Estimates, from a fitted model

Columns: ML-estimated thermal expansion coefficient [10⁻⁶ K⁻¹]; ML-estimated Debye θ [K]; ML-estimated heat conductivity [W/(m K)]; ML-estimated atomic volume [Å³]; ML-estimated Youngs modulus [gigapascals]
Sr7GeSb6, 16.4 211 0.94 34.2 51
CeTiGe2 [P4/nmm], 12.3 314 5.1 20.4 135
Nb0.48Mo0.52, 6.6 367 136 16.59 218
oxygen monofluoride, 40.8 160 2.27 14.72 10.6
Al2BiO4, 8.2 446 4.69 12.45 161
Na0.94Ti0.3Ni0.7O2, 13.2 526 3.23 10.26 164
Fe0.55Mn0.45, 13.3 429 15.3 12.16 192
SeF4 [P212121], 35.2 186 1.28 15.61 18.2